Machine-learning estimates for real and hypothetical materials:

With ML-r2SCAN, we obtain for Nd2Ir2O7 (neodymium iridium oxide) (P21) (remark: 4f moments left out) a magnetisation μ_0M of 0.022 T.
With ML-r2SCAN, we obtain for EuFe4B (europium iron boride) (P6/mmm) a L* of 77.7.
With ML-r2SCAN, we obtain for LaAl2Ga2 (P4/nmm) an average interband ε₂ between 800 and 2500 nm of 45.8.
With ML-r²SCAN+rVV10, we obtain for Ba2CaBi2 intermetallic (Cmc21) (temp. 300 K) a lattice thermal conductivity κ_l in the c direction of 0.98 W/m-K.
Calculations on V4Sb3 (vanadium antimonide) (C2/m) with ML-r2SCAN yield an interband part of Im ε(ω) at a photon energy of 2 eV of 17.9.
With ML-r²SCAN+U, we obtain for AgMgCrO4 (silver magnesium chromium oxide) (C2/m) a C44 of 27.9 GPa.
With ML-r²SCAN+U, we obtain for a neutral O vacancy in Pb2NiTeO6 (C2/m) a ΔM_tot per vacancy of -0.001 Bohr magnetons.
With ML-PBEsol, we obtain for MgNiS (Im-3m) a net magnetization of 0.000 μB per atom.
With ML-r²SCAN+rVV10 shifted to the HSE06 gap, we obtain for LiLuS2 (R-3m) an Abbe coefficient of 18.5.
Calculations on Ba2MnCl6 (barium manganese chloride) (P21/c) (temp. 300 K) with ML-r²SCAN+U+rVV10 yield a median phonon mean free path for heat conduction of 14.8 nm.
With ML-r2SCAN, we obtain for YbGePtW (P4mm) (remark: probably metallic, and in good metals electrons carry most of the heat) a lower limit of lattice thermal conductivity of 0.638 W/m-K.
Calculations on SrCaPt2O6 (strontium calcium platinum oxide) (P1) with ML-r²SCAN+U yield a lower limit of lattice thermal conductivity of 1.03 W/m-K.